Surrogate-model predictions

| Crystal | Space group | System | Method | Migration barrier [eV] |
|---|---|---|---|---|
| orthorhombic YF3 | #62 | Be_i diffusion, 2+ charge state | estimated HSE06 | 0.81 |
| Sc2O3 | Ia-3 | B migration by the interstitial mechanism, bixbyite, charge -1 | ML-r²SCAN | 2.03 |
| Ta | Im-3m | Na migration by the vacancy mechanism, bcc, on Ta's site, paired with a vacancy of Ta | surrogate r²SCAN | 1.12 |
| β-Ga2O3 | #12 | Co_i diffusion, 2+ charge state | ML-predicted HSE06 | 0.34 |
| C | Fd-3m | Zn migration by the vacancy mechanism, diamond-cubic, on C's site, paired with a vacancy of C, charge -2 | ML-r²SCAN | 8.42 |
| Ni | Fm-3m | B migration by the vacancy mechanism, fcc, on Ni's site, paired with a vacancy of Ni | estimated r²SCAN | 1.17 |
| rhombohedral YOF | #166 | interstitial vanadium diffusion, 3+ charge state | ML-predicted r²SCAN | 1.92 |
| zinc-blende GaSb | #216 | vacancy-assisted diffusion of substitutional zirconium on gallium sites, neutral charge state | estimated HSE06 | 1.86 |
| 4H-SiC | #186 | vacancy-assisted diffusion of substitutional arsenic on carbon sites, 2+ charge state | estimated r²SCAN | 5.35 |
| ZrO2 | P42/nmc | Zn migration by the interstitial mechanism, tetragonal, charge +2 | ML-estimated HSE06 | 1.76 |
| ordered zinc-blende Si0.5Ge0.5 | #216 | Pd_i diffusion, 2+ charge state | ML-predicted r²SCAN | 0.57 |